Estimates, from a fitted model

# ML-estimated lattice parameter [Å]; ML-estimated volume per atom [Å³ per atom]; ML-estimated fusion temperature [K]
FeO$_{4}$Y [I4$_{1}$/amd] | 7.26 12.25 1700
Mn0.95Fe0.05 [Im-3m] | 6.221 12.36 1500
rhenium arsenide (ReAs) [Fm$\bar{3}$m] | 4.553 15.56 1800
bismuth antimonide (Bi$_{0.96}$Sb$_{0.04}$) [R$\bar{3}$m] | 4.532 34.8 540
intermetallic LiEuBi [P6$_{3}$/mmc] | 4.775 28.3 1300
Rb$_{2}$HfSi$_{3}$O$_{9}$ [P$\bar{3}$c1] | 7.31 14.70 1700
BNiO [P$\bar{6}$2m] | 5.157 8.58 1300
Ti$_{5}$Si$_{2.6}$N$_{0.4}$ [P6$_{3}$/mcm] | 7.49 14.93 2300
Cs$_{1.82}$Rb$_{0.18}$SnCu$_{3}$F$_{12}$ [R$\bar{3}$m] | 7.68 16.53 1000
HgHBrO [P6$_{3}$mc] | 4.787 17.86 570
Nb$_{0.765}$B$_{1.96}$P$_{0.04}$ [P6/mmm] | 3.419 8.97 3100
intermetallic Eu$_{4}$CdPd [F$\bar{4}$3m] | 11.88 33.6 940
erbium hafnium oxide (Er$_{2}$Hf$_{2}$O$_{7}$) [Fd$\bar{3}$m] | 9.83 12.88 2600
silver phosphide (Ag$_{3}$P) [P6$_{3}$cm] | 6.160 17.33 970
ErB4Sc4 [I41/acd] | 8.15 15.43 1900
potassium vanadium tungsten oxide (KVWO$_{6}$) [Fd$\bar{3}$m] | 9.95 14.93 1200